ML estimates for materials that may not exist:

crystal & space group & system & theory & remark & result \\
\hline
rhombohedral ordered Mg$_{0.5}$Zn$_{0.5}$Te$_{0.5}$Se$_{0.5}$ & R3m & point defect H$_\text{i}$ & an ML model of the study of a defect (r2SCAN, against HSE06's band edges) & further charges may be stable & defect formation enthalpy at mid-gap E$_{F}$ under the growth conditions most favourable to the defect 1.77 eV \\
rhombohedral TlLuTe$_{2}$ & R$\bar{3}$m & point defect Pb$_\text{Tl}$, at the defect's most favorable μ limit & ML-r2SCAN+rVV10 with HSE06 band edges & further charges may be stable & energy of defect formation with the Fermi level at the gap centre 0.74 eV \\
monoclinic Y$_{2}$GeTe$_{4}$ & C2/m & point defect Y$_\text{i}$, at the defect's most favorable μ limit & ML-r2SCAN+rVV10 with HSE06 band edges & further charges may be stable & energy of defect formation with the Fermi level at the gap centre 1.56 eV \\
monoclinic Ca$_{5}$ZnO$_{6}$ & C2/m & point defect Cl$_\text{O}$, at the defect's most favorable μ limit & ML-r2SCAN with HSE06 band edges & further charges may be stable & energy of defect formation with the Fermi level at the gap centre 1.30 eV \\
tetragonal AgMg$_{2}$GaTe$_{4}$ & I$\bar{4}$2m & point defect F$_\text{Te}$ & an ML model of the study of a defect (r2SCAN+rVV10, against HSE06's band edges) & further charges may be stable & defect formation enthalpy at mid-gap E$_{F}$ under the growth conditions most favourable to the defect 2.11 eV \\
orthorhombic yttrium oxide (Y$_{2}$O$_{3}$) & Pnma & point defect Rh$_\text{Y}$, at the defect's most favorable μ limit & ML-r2SCAN with HSE06 band edges & further charges may be stable & energy of defect formation with the Fermi level at the gap centre 1.82 eV \\
cubic magnesium oxide (MgO) & Fm$\bar{3}$m & point defect H$_\text{i}$ & an ML model of the study of a defect (r2SCAN, against HSE06's band edges, with one trapped carrier's self-interaction removed) & further charges may be stable & defect formation enthalpy at mid-gap E$_{F}$ under the growth conditions most favourable to the defect 2.63 eV \\
Fr2ScAgF6 & P2/m & Zr on Sc's site, in the growth that favours it most & ML-r2SCAN with HSE06 band edges & further charges may be stable & energy of defect formation with the Fermi level at the gap centre 0.95 eV \\
tetragonal Ti$_{2}$Ni$_{2}$GaSb & I$\bar{4}$2d & point defect La$_\text{Sb}$, at the defect's most favorable μ limit & ML-r2SCAN with HSE06 band edges & further charges may be stable & energy of defect formation with the Fermi level at the gap centre 4.18 eV \\
triclinic ZnIn$_{2}$TeSe$_{3}$ & P1 & point defect H$_\text{i}$, at the defect's most favorable μ limit & ML-r2SCAN+rVV10 with HSE06 band edges & further charges may be stable & energy of defect formation with the Fermi level at the gap centre 1.33 eV \\
trigonal Ga$_{2}$Al$_{4}$O$_{9}$ & P$\bar{3}$c1 & point defect H$_\text{i}$ & an ML model of the study of a defect (r2SCAN, against HSE06's band edges) & further charges may be stable & defect formation enthalpy at mid-gap E$_{F}$ under the growth conditions most favourable to the defect 1.50 eV \\
Ca6HfO8 & Fm-3m & Cl on O's site, in the growth that favours it most & ML-r2SCAN with HSE06 band edges & further charges may be stable & energy of defect formation with the Fermi level at the gap centre -0.31 eV \\